These calculated values have been blurred a little, so none is exact

| Formula | Case | Functional | Transition level for -2/-3 relative to the VBM [eV] |
|---|---|---|---|
| monoclinic HfO2 | complex of substitutional C on the O site and a single La atom replacing Hf at nearest-neighbour separation | approximate HSE06 | 3.98 |